Estimated by a model fitted to DFT

ceria (cerium dioxide), defect pair of a niobium-on-cerium substitution and a niobium-on-cerium substitution by ML-estimated HSE06 => E_bind for Nb_{Ce}^{+} + Nb_{Ce}^{+} -> (Nb_{Ce}–Nb_{Ce})^{2+} (positive if bound) 0.35 eV
polar orthorhombic hafnia (Pca21, #29), defect pair of a silicon-on-oxygen substitution and an arsenic-on-hafnium substitution by ML-estimated HSE06 => E_bind for As_{Hf}^{+} + Si_{O}^{0} -> (As_{Hf}–Si_{O})^{+} (positive if bound) 2.57 eV
α-quartz silica (P3221, #154), defect pair of a phosphorus-on-silicon substitution and a germanium-on-silicon substitution by ML-predicted HSE06 => E_bind for Ge_{Si}^{0} + P_{Si}^{-} -> (Ge_{Si}–P_{Si})^{-} (positive if bound) 1.11 eV
GaN (gallium nitride), defect pair of the oxygen interstitial and a lithium-on-gallium substitution by ML-predicted HSE06 => E_bind for Fermi energy at mid-gap (positive if bound) 1.06 eV
monoclinic ZrO2 (P21/c), Li on Zr's site next to a vacancy of Zr by ML-HSE06 => E_bind for Li_{Zr}^{3-} + V_{Zr}^{4-} -> (Li_{Zr}–V_{Zr})^{7-} (positive if bound) -1.4 eV
3C-silicon carbide, defect pair of a nitrogen-on-silicon substitution and a magnesium-on-carbon substitution by ML-predicted HSE06 => E_bind for neutral pair from neutral constituents (positive if bound) 3.93 eV
bixbyite indium(III) oxide, defect pair of the copper interstitial and an yttrium-on-indium substitution by ML-predicted HSE06 => E_bind for neutral pair from neutral constituents (positive if bound) 0.15 eV
diamond cubic Si (Fd-3m), interstitial Fe next to interstitial Si by ML-estimated HSE06 => E_bind for Fe_{i}^{0} + Si_{i}^{-} -> (Fe_{i}–Si_{i})^{-} (positive if bound) 1.55 eV